These calculated values have been blurred a little, so none is exact.

When interstitial Ca ($\mathrm{Ca_{i}}$) diffusion in wurtzite OZn (q = +2) (remark: In r2SCAN a form with the displaced host atom further from the guest, or the host further rearranged, lies up to 0.3 eV below the lowest compact form) is treated with approximate r²SCAN, the migration barrier (within the (0 0 1) plane) is about 0.66 eV.
The approximate r2SCAN+rVV10 value of the work of separation for R-3 La4Ti3O12(0001) on R-3 Te4O9(0001) is 0.9 J/m².
When the PtSi (100)/Zr$_5$Te$_4$ (110) interface is treated with approximate r2SCAN+rVV10, the work of separation is about 1.74 J/m².
Within approximate r²SCAN, the free energy of segregation to grain boundaries for B in Ru at 750 K comes to -1.57 eV.
This section concerns $\mathrm{In_{Ga}}$–$\mathrm{H_{i}}$ in β-Ga$_2$O$_3$ (#12), whose binding energy (positive if they attract) (Fermi level at the conduction band's bottom) in approximate HSE06 is -0.02 eV.
For the energy relative to the main interface site (in place of Ge, in the first atomic layer of Si0.5Ge0.5) for N replacing Ge or Si at the interface between Si$_{0.5}$Ge$_{0.5}$ and the Si(111) substrate (1.95×10¹⁴ per cm²) (remark: another sort of site lies lower; the alloy is an ordered stand-in), the approximate HSE06 value is about 0.00 eV.
Result for Pb(111) on TiSi(001) (FeB structure), approximate r2SCAN+rVV10 level, work of separation: 1.7 J/m².
The entry for $\mathrm{Zn_{In}}$ in bixbyite In$_2$O$_3$ (#206) records the approximate HSE06 transition level below conduction band (0/-1) as 1.7 eV.
The transition level above valence band (+3/+2) that approximate HSE06 assigns to $\mathrm{C_{O}}$–$\mathrm{Ga_{Zr}}$ in monoclinic O$_2$Zr is about 3.22 eV.
For $\mathrm{Mg_{Al}}$–$\mathrm{v_{O}}$ in alpha-Al$_2$O$_3$ (#167), approximate r²SCAN gives the lowest energy found relative to the nearest pair (charge +1, 3.56 Å apart) as 0.5 eV.
For the segregation energy at the deepest site of K in Rh at 900 K, approximate r²SCAN yields -2.00 eV.
We consider Cr migration by the vacancy mechanism in Ir (Fm-3m, fcc, on Ir's site, paired with a vacancy of Ir), for which the approximate r²SCAN activation energy of diffusion is 4.45 eV.
For $\mathrm{Al_{Mg}}$–$\mathrm{Ti_{Mg}}$ in B1 MgO, we find the approximate r²SCAN transition level above valence band (+2/+1) to be about 3.71 eV.
If approximate r²SCAN is used for $\mathrm{Si_{Sc}}$–$\mathrm{v_{Sc}}$ in cubic O$_3$Sc$_2$ (#206), the resulting lowest energy found relative to the nearest pair (charge -2, 4.97 Å apart) is about 0.6 eV.
The predicted segregation energy from the bulk for the In-on-Ge defect in atomic layer 2 (site 3, next to 1 Ge and 3 Si atoms) of the Si$_{0.5}$Ge$_{0.5}$/amorphous Ti$_{0.33}$(Si,Ge)0.67 junction, sample 3, using approximate r2SCAN (VASP, relaxed), is about -0.1 eV.
Note on $\mathrm{Ge_{Si}}$–$\mathrm{Ti_{Si}}$ in β-N$_4$Si$_3$: binding energy (positive if they attract) (between neutral defects) with approximate HSE06 is about -0.3 eV.
Note that the approximate HSE06 migration barrier (in all three dimensions) for interstitial F ($\mathrm{F_{i}}$) diffusion in 3C-CSi (q = -1) (remark: At the lowest form or the saddle a carrier is only weakly bound, and spreads over much of the supercell; At the highest saddle the closed shell isn't the lowest electronic state) is about 2.82 eV.
Turning to Ta migration by the interstitial mechanism in SnO (P4/nmm, tetragonal, charge +3) (remark: r2SCAN's barrier changed by +0.70 eV from the smaller supercell to the larger, so it may not be converged in the cell's size), the approximate HSE06 migration barrier (within the (0 0 1) plane) amounts to about 2.05 eV.
